Estimates, from a fitted model

# ML-estimated band gap [eV]; ML-estimated modulus of elasticity [GPa]; ML-estimated rigidity modulus [GPa]; ML-estimated thermal conductivity [W/(m K)]; ML-estimated highest Γ-point phonon frequency [cm⁻¹]
K2CuC4S4N4 [P21/c], 2.48 19.9 7.7 1.9 2099
AgBr0.91Cl0.09, 2.56 22.9 8.6 0.59 113
Bi0.25Cl9Cs3Sb1.75, 2.86 18.5 7.4 0.34 310
lutetium vanadium oxide Lu5V2O12, 1.83 187 71 1.8 845
BaAl0.05Fe0.95BO3F2, 2.70 94 36.6 3.7 1280
vanadium titanium molybdenum oxide V2TiMo3O16, 2.28 76 29.8 2.0 1031
FeTeAs2, 0.38 116 47.1 4.8 297
Cs2NiS0.01O1.99 [I4/mmm], 2.66 25.4 9.3 1.3 672